Within ML-r²SCAN, Au₂₄Sn₆Zn₈Al₃Ba₁₀ [#202] is found to have an imaginary part of the interband dielectric function at 1 eV of 35.5.